Surrogate-model predictions

Q: What does ML-r2SCAN+rVV10 give for Ti2InN (0001) (P63/mmc) with a Pt2B (10-10) (P63/mmc) overlayer?
A: The W_sep is 5.48 J m⁻².

Q: What does ML-r2SCAN+rVV10 give for Ba3P14 (010) (P21/c) with a RuAl (100) (Pm-3m) overlayer (remark: this method failed a lab check: work of separation)?
A: The W_sep is 4.01 J m⁻².

Task: estimate the ML-r2SCAN+rVV10 result for GdNbO4 (110) (C2/c) with a CdSe (100) (F-43m) overlayer.
Answer: W_sep 0.74 J m⁻²

Task: estimate the ML-r2SCAN+rVV10 result for V3Sb (110) (Pm-3n) with a PrCd (111) (Pm-3m) overlayer.
Answer: W_sep 3.25 J m⁻²

Task: estimate the ML-r2SCAN+rVV10 result for CoAl (110) bonded to TeO2 (101) (remark: this method failed a lab check: a work of adhesion's change between two substrates).
Answer: W_sep 1.75 J m⁻²

Q: What does ML-r2SCAN+rVV10 give for PbClF (001) (P4/nmm) with a Ni3Se2 (10-11) (R32) overlayer (remark: this method failed a lab check: work of separation)?
A: The W_sep is 0.64 J m⁻².

Task: estimate the ML-r2SCAN+rVV10 result for P4mm BaTiO3(110) on Cmc21 ZrGeTe4(010).
Answer: W_sep 0.41 J m⁻²

Task: estimate the ML-r2SCAN+rVV10 result for TaNi2 (110) (I4/mmm) with an YB12 (100) (Fm-3m) overlayer.
Answer: W_sep 4.44 J m⁻²

Q: What does ML-r2SCAN+rVV10 give for YbSi2 (11-20) (P6/mmm) with a TiN (100) (Fm-3m) overlayer?
A: The W_sep is 1.13 J m⁻².

Task: estimate the ML-r2SCAN+rVV10 result for WTe2 (001) (Pmn21) with a W2B (101) (I4/mcm) overlayer.
Answer: W_sep 1.47 J m⁻²

Task: estimate the ML-r2SCAN+rVV10 result for Ni2Ge (100) (Pnma) with a ScRh3 (110) (Pm-3m) overlayer.
Answer: W_sep 4.16 J m⁻²

Task: estimate the ML-r2SCAN+rVV10 result for AlGaAs2 (100) (P-4m2) [zincblende (110)] with a Be (0001) (P63/mmc) overlayer (remark: this method failed a lab check: work of separation).
Answer: W_sep 1.44 J m⁻²

Task: estimate the ML-r2SCAN+rVV10 result for R3c BiAlO3(11-20) on P3121 Te(10-10).
Answer: W_sep 0.28 J m⁻²

Task: estimate the ML-r2SCAN+rVV10 result for GaF3 (10-14) (R-3c) with a MoC (11-20) (P-6m2) overlayer (remark: this method failed a lab check: work of separation).
Answer: W_sep 1.78 J m⁻²

Q: What does ML-r2SCAN+rVV10 give for ZnSiN2 (010) (Pna21) with a NbAs2 (001) (C2/m) overlayer (remark: this method failed a lab check: work of separation)?
A: The W_sep is 1.98 J m⁻².

Q: What does ML-r2SCAN+rVV10 give for Rb2CaH4 (001) (I4/mmm) with an Ag (110) (Fm-3m) overlayer (remark: this method failed a lab check: work of separation)?
A: The W_sep is 0.65 J m⁻².

Q: What does ML-r2SCAN+rVV10 give for CrO2 (100) (P42/mnm) with a Nb2B3 (111) (Cmcm) overlayer?
A: The W_sep is 2.51 J m⁻².

Q: What does ML-r2SCAN+rVV10 give for Cu3Au (111) bonded to LiCl (001) (remark: this method failed a lab check: a work of adhesion's change between two substrates)?
A: The W_sep is 0.38 J m⁻².

Task: estimate the ML-r2SCAN+rVV10 result for Be (0001) bonded to Sb2O3 (100) (remark: this method failed a lab check: a work of adhesion's change between two substrates).
Answer: W_sep 0.25 J m⁻²

Task: estimate the ML-r2SCAN+rVV10 result for Pt2Si (100) (I4/mmm) with a LiPd (10-10) (P-6m2) overlayer.
Answer: W_sep 3.14 J m⁻²

Task: estimate the ML-r2SCAN+rVV10 result for Ba4As2O (110) (I4/mmm) with a TaN (10-10) (P-6m2) overlayer (remark: this method failed a lab check: work of separation).
Answer: W_sep 0.71 J m⁻²

Q: What does ML-r2SCAN+rVV10 give for Fm-3m NaF(100) on Fm-3m LaP(100)?
A: The W_sep is 0.38 J m⁻².

Q: What does ML-r2SCAN+rVV10 give for CaSe (100) (Fm-3m) with a Cu2ZnGeTe4 (100) (I-4) overlayer?
A: The W_sep is 0.27 J m⁻².

Task: estimate the ML-r2SCAN+rVV10 result for RuAl (110) bonded to CaWO4 (112) (remark: this method failed a lab check: a work of adhesion's change between two substrates).
Answer: W_sep 0.76 J m⁻²